Estimates, from a fitted model

The ML-estimated band gap characteristic of ordered Sr₀.₅Ba₀.₅O is 4.58 eV.
The ML-estimated band gap characteristic of Ag₀.₁Ba₂.₉In₂P₄O₁₆ is 3.91 eV.
The ML-estimated band gap characteristic of NaFe(IO₃)₄ is 2.74 eV.
The ML-estimated band gap characteristic of K0.1Rb1.9NbAgSe4 is 2.30 eV.